{"formula": "In₀.₁₈₇₅Al₀.₆₈₇₅Ga₀.₁₂₅N–InAlN (6.25% In) heterointerface, coherently strained to (0001)-oriented AlN", "xc": "ML-HSE06 + SOC", "remark": "this method failed a lab check", "VBM of In₀.₁₈₇₅Al₀.₆₈₇₅Ga₀.₁₂₅N relative to In₀.₀₆₂₅Al₀.₉₃₇₅N [eV]": 0.44}
{"formula": "In₀.₉₃₇₅Al₀.₀₆₂₅As₀.₅P₀.₅–InAlAs (43.75% In) heterointerface, coherently strained to (001)-oriented In₀.₂₅Al₀.₇₅As", "xc": "ML-HSE06 + SOC", "remark": "this method failed a lab check", "CBM of In₀.₄₃₇₅Al₀.₅₆₂₅As relative to In₀.₉₃₇₅Al₀.₀₆₂₅As₀.₅P₀.₅ [eV]": 0.50}